Machine-learning estimates, not calculations

compound & system & theory & energy gain upon Zr_B(-1) + F_i(-1) → Zr_B–F_i(-2) [eV] \\
\hline
hexagonal BN & Zr on B's site next to interstitial F & ML-estimated HSE06 & 0.72 \\